# ML estimates for materials that may not exist

compound & space group & case & theory & remark & result \\
\hline
Cs$_6$Sb$_3$Sc & P2$_1$/m & - & ML-DFT-r2SCAN & - & r2SCAN electronic dielectric constant 6.36 \\
Ni$_5$Pd$_3$ & Cmmm & - & ML-DFT-r2SCAN & - & E$_{form}$ 0.06 eV per atom \\
Sn(100) contact to ML GaS & - & - & ML-r2SCAN+rVV10 & - & ideal work of separation (unrelaxed) 0.30 J/m^2 \\
Co$_{36}$Fe$_7$Rh$_{21}$ & P4/mmm & single Fe ↔ Co site swap, charge: 0 & ML-DFT-r2SCAN & - & energy required to interchange two atoms on nearby lattice sites -0.16 eV \\
CdSeTe (50% Te)/MgTe (substrate: In$_{0.625}$Ga$_{0.375}$Sb(001)) & - & - & ML-HSE06+SOC & this method failed a lab check & E$_v$(CdSe$_{0.5}$Te$_{0.5}$) - E$_v$(MgTe) 0.41 eV \\
BiMgO$_4$Zn (1 1 0) surface & Imma & - & ML-DFT-r2SCAN & - & E$_{surf}$ 0.63 J/m^2 \\
Au$_2$HgY$_2$ (2 0 1) surface & P4/mbm & - & ML-RPBE & - & RPBE-calculated hydrogen adsorption energy ΔE_H* -0.35 eV \\
SrMoO$_4$(001) covered by Cu$_3$Au(111) & - & - & ML-r2SCAN+rVV10 with HSE06 band edges & - & electron barrier height 1.06 eV \\
amorphous Si$_{0.67}$Al$_{0.21}$Ca$_{0.12}$O$_x$N$_y$ (N/(N+O) = 0.37) & - & - & ML-r2SCAN+rVV10 & a learned potential made the glass & tensile modulus 132 GPa \\
CsKDyLuO4 & Pmma & (100) surface & ML-r2SCAN+rVV10 & 4f levels left out & IP 2.09 eV \\
amorphous Hf$_{0.49}$Y$_{0.26}$La$_{0.19}$Al$_{0.06}$O$_{1.745}$ & - & - & ML-r2SCAN+rVV10 & a learned potential made the glass & energy of formation from the elements -3.77 eV per atom \\
AlGaN$_2$(000-1) covered by TiSb & - & - & ML-DFT-r2SCAN & - & interface energy 0.19 J/m^2 \\
Ag$_2$O$_4$SiZn & Pc & - & ML-DFT-HSE06 & - & ε(0) 9.1 \\
As$_2$GaIn & I-42d & samarium incorporated on the gallium sublattice (Sm$_{\mathrm{Ga}}$), optimal growth conditions for forming the defect & ML-r2SCAN+rVV10 with HSE06 band edges & further charges may be stable & defect formation energy at mid-gap 2.19 eV \\
HoO$_4$Sb & I4$_1$/amd & native oxygen interstitial (O$_{\mathrm{i}}$), optimal growth conditions for forming the defect & ML-r2SCAN with HSE06 band edges & further charges may be stable & defect formation energy at mid-gap 2.82 eV \\
LaMgIr2Ge2 & P-3m1 & - & ML-DFT-r2SCAN & - & B$_0$ 129 GPa \\
amorphous Si$_{0.52}$La$_{0.48}$O$_{1.76}$ & - & - & ML-DFT-r2SCAN & a learned potential made the glass & form. energy -3.35 eV per atom \\
KNbO3/SrZrO3 on Ba0.5Sr0.5Hf0.75Sn0.25O3(001) & - & - & an ML model of a dielectric-dependent hybrid+SOC & this method failed a lab check & E$_v$(KNbO$_3$) - E$_v$(SrZrO$_3$) 0.75 eV \\
AgInO$_8$S$_2$ & C2/m & temp. 300 K & ML-DFT-r2SCAN & - & lattice contribution to thermal conductivity in the isotopically pure limit 1.06 W/mK \\
NbOF3 & Cmcm & - & ML-r2SCAN+U+rVV10 & - & estimated band gap E$_g$ 3.08 eV \\
amorphous SiO$_2$/HfO$_2$ gate stack with 75% Lu–25% Ta oxide dipole layer & - & - & ML-DFT-r2SCAN & a learned potential made the glass; this method failed a lab check; the HfO2 is largely crystalline & V$_{th}$ shift -0.140 V \\
MgNiO$_{12}$P$_3$Ti & R3c & neutral phosphorus vacancy (V$_{\mathrm{P}}$), μ_P at the P-rich limit & ML-r2SCAN+U & - & E$_{form}$ 11.05 eV \\
PaSnTc & Pnma & - & ML-r2SCAN, from the Fermi surface & - & mean free-carrier plasma frequency ω$_{pl}$ 1.89 eV \\
Al$_{0.625}$Ga$_{0.375}$As$_{0.875}$Sb$_{0.125}$/InAlAs (12.5% In) (substrate: InP(001)) & - & - & ML-HSE06+SOC & this method failed a lab check & E$_v$(Al$_{0.625}$Ga$_{0.375}$As$_{0.875}$Sb$_{0.125}$) - E$_v$(In$_{0.125}$Al$_{0.875}$As) 0.30 eV \\